Machine-learning estimates for known or invented materials (not first-principles results).

Ga27As13Se60 glass / an ML model of a learned potential / density: 4.5 g/cm³